Estimates, from a fitted model

compound | ML-estimated Debye temperature [kelvin]
Ba9Al6Ni6As16 | 256
Ga2S2Te0.75Se0.25 | 254
Na2SrNiP2O8 | 502
CaRu2 | 287
Li0.08Tb0.92Ni0.74Bi1.9 | 179
Mg4In7Sb6 | 184
Pb1.7Bi0.3Pd | 155
YRu2 (Fd-3m, cubic) | 262